fcc Co (110) contact on MgMoN$_2$ (10$\bar{1}$2) / ML-r2SCAN+rVV10 with HSE06 band edges (remark: this method failed a lab check) / electron barrier 1.20 eV
orthorhombic MnPd$_4$Pt (space group Cmmm, #65) / ML-r²SCAN / bulk modulus 182 GPa
monolayer ZrS3 on Ru(0001) / ML-r2SCAN+rVV10 / unrelaxed work of separation 2.99 J/m²
Pd$_3$B/CdS (000$\bar{1}$) interface / ML-r²SCAN / interface energy 0.80 J/m²
a-Si$_{0.57}$Ba$_{0.43}$O$_{1.201}$N$_{0.246}$ / ML-r²SCAN (remark: a learned potential made the glass) / static dielectric constant 10.8
PaAs (100) with a VIr$_3$ (100) overlayer / ML-r2SCAN+rVV10 (remark: this method failed a lab check) / work of separation 4.10 J/m²
triclinic La$_2$CoO$_5$ (space group P1, #1) / ML-HSE / electronic permittivity 5.27
a-(SrO)$_{0.734}$(Ga$_2$O$_3$)$_{0.266}$ / an ML model of a learned potential / density 4.32 g/cm³
FrBe4As3 (space group P4/mmm), temperature: 300 / ML-r²SCAN / mean lattice thermal conductivity with one isotope of each element at 300 K by the Boltzmann equation in r2SCAN 6.1 W/(m K)
MoO$_3$ (100) with a NdB$_6$ (111) overlayer / ML-r2SCAN+rVV10 (remark: this method failed a lab check) / work of separation 1.12 J/m²
amorphous Al72Sr16B12 oxide / ML-r2SCAN+rVV10 (remark: a learned potential made the glass) / Young's modulus 102 GPa
monoclinic RhPdB (space group P2$_1$/m, #11) / ML-r2SCAN, quasi-harmonic to first order / mean linear thermal expansion at 300 K by r2SCAN 9.2 10⁻⁶/K